Machine-learning estimates (not calculations).

Calculations on orthorhombic MgSiN2(100) grown on orthorhombic GeS(100) with ML-r2SCAN+rVV10 (remark: this method failed a lab check) yield a W_sep of 1.0 J/m2. Calculations on Pmmn CrSBr(001) on P63/mmc Ru(0001) with ML-r2SCAN+rVV10 (remark: this method failed a lab check) yield a W_sep of 1.1 J/m2. With ML-r2SCAN+rVV10, we obtain for fcc Cu(100) grown on orthorhombic Ca2Sn(100) (remark: this method failed a lab check) a W_sep of 1.5 J/m2. Calculations on P42/mnm IrO2(100) on Fm-3m CeO2(110) with ML-r2SCAN+rVV10 (remark: this method failed a lab check) yield a W_sep of 1.5 J/m2. With ML-r2SCAN+rVV10, we obtain for P-3m1 Ta2C(0001) on P4mm BaTiO3(110) (remark: this method failed a lab check) a W_sep of 2.3 J/m2. With ML-r2SCAN+rVV10, we obtain for rhombohedral GeTe(11-20) grown on cubic SrO(100) (remark: this method failed a lab check) a W_sep of 0.5 J/m2. With ML-r2SCAN+rVV10, we obtain for monoclinic ZnV2O6(201) grown on orthorhombic CuTe(001) (remark: this method failed a lab check) a W_sep of 0.2 J/m2. Calculations on L12 Ni3Si(110) grown on TiO2(100) [P42/mnm] with ML-r2SCAN+rVV10 (remark: this method failed a lab check) yield a W_sep of 1.6 J/m2. Calculations on cubic YPd3(111) grown on trigonal SnS2(0001) with ML-r2SCAN+rVV10 (remark: this method failed a lab check) yield a W_sep of 1.7 J/m2. Calculations on cubic La(111) grown on A15 Nb3Au(110) with ML-r2SCAN+rVV10 (remark: this method failed a lab check) yield a W_sep of 3.1 J/m2. With ML-r2SCAN+rVV10, we obtain for P-3m1 NiTe2(0001) on Fm-3m Al(100) (remark: this method failed a lab check) a W_sep of 1.0 J/m2. Calculations on orthorhombic P2O5(100) grown on tetragonal Cu2CdGeSe4(001) with ML-r2SCAN+rVV10 (remark: this method failed a lab check) yield a W_sep of 0.2 J/m2. Calculations on hexagonal MoN(11-20) grown on orthorhombic GeS(100) with ML-r2SCAN+rVV10 (remark: this method failed a lab check) yield a W_sep of 1.7 J/m2. With ML-r2SCAN+rVV10, we obtain for tetragonal ZnGeP2(110) grown on tetragonal BaTiO3(210) (remark: this method failed a lab check) a W_sep of 1.3 J/m2. With ML-r2SCAN+rVV10, we obtain for Fm-3m KCl(110) on R-3m Ba2NF(10-14) (remark: this method failed a lab check) a W_sep of 0.4 J/m2. With ML-r2SCAN+rVV10, we obtain for Pbam PbZrO3(100) on Fm-3m SrTe(100) (remark: this method failed a lab check) a W_sep of 0.6 J/m2. Calculations on tetragonal HfSiS(001) grown on orthorhombic YAlO3(001), lattice match 2 with ML-r2SCAN+rVV10 (remark: this method failed a lab check) yield a W_sep of 0.7 J/m2. With ML-r2SCAN+rVV10, we obtain for fcc Pd(100) grown on antifluorite Mg2Si(111) (remark: this method failed a lab check) a W_sep of 3.1 J/m2. Calculations on tetragonal HfSiS(001) grown on rhombohedral Bi(01-12) with ML-r2SCAN+rVV10 (remark: this method failed a lab check) yield a W_sep of 0.4 J/m2. Calculations on monoclinic As2Se3(010) grown on orthorhombic YFeO3(100) with ML-r2SCAN+rVV10 (remark: this method failed a lab check) yield a W_sep of 0.5 J/m2. Calculations on orthorhombic Pd3B(010) grown on rhombohedral RbLuS2(10-11), lattice match 2 with ML-r2SCAN+rVV10 (remark: this method failed a lab check) yield a W_sep of 1.1 J/m2. With ML-r2SCAN+rVV10, we obtain for α-Mg3Sb2(10-11) grown on tetragonal CuInSe2(110) (remark: this method failed a lab check) a W_sep of 0.6 J/m2. Calculations on R-3m RbLaO2(10-14) on R3c LiTaO3(11-20) with ML-r2SCAN+rVV10 (remark: this method failed a lab check) yield a W_sep of 1.1 J/m2. Calculations on tetragonal InGaP2(112) [zincblende (110)] grown on palmierite-type Ba3P2O8(0001) with ML-r2SCAN+rVV10 (remark: this method failed a lab check) yield a W_sep of 0.3 J/m2. With ML-r2SCAN+rVV10, we obtain for orthorhombic BiInO3(010) grown on trigonal Se(10-10) (remark: this method failed a lab check) a W_sep of 0.4 J/m2. With ML-r2SCAN+rVV10, we obtain for tetragonal Ga2AsP(001) [zincblende (100)] grown on tetragonal BaTiO3(110) (remark: this method failed a lab check) a W_sep of 1.0 J/m2. Calculations on trigonal Ti6O(0001) grown on tetragonal ZrAl3(001) with ML-r2SCAN+rVV10 (remark: this method failed a lab check) yield a W_sep of 3.9 J/m2. With ML-r2SCAN+rVV10, we obtain for orthorhombic Cu2SnTe3(010) grown on cubic Co2MnSi(110) (remark: this method failed a lab check) a W_sep of 1.8 J/m2. With ML-r2SCAN+rVV10, we obtain for tetragonal MnIr(110) grown on tetragonal TaO2(100) (remark: this method failed a lab check) a W_sep of 2.4 J/m2. With ML-r2SCAN+rVV10, we obtain for hexagonal NbSe2(0001) grown on zinc-blende BeTe(110) (remark: this method failed a lab check) a W_sep of 0.2 J/m2. With ML-r2SCAN+rVV10, we obtain for orthorhombic Pd2B(101) grown on GeO2(101) [P41212] (remark: this method failed a lab check) a W_sep of 1.9 J/m2. With ML-r2SCAN+rVV10, we obtain for cubic PtAl(110) grown on orthorhombic YAlO3(001) (remark: this method failed a lab check) a W_sep of 1.9 J/m2.